Predictions of a model fitted to DFT for real and hypothetical materials:

Crystal  Space group  Theory  Mean electron mass [m_e]
Mg3CdS4  P-43m  ML-r2SCAN+rVV10  0.270
Ca₃P₁₄Si₈  P2₁/c, No. 14  ML-r²SCAN  0.83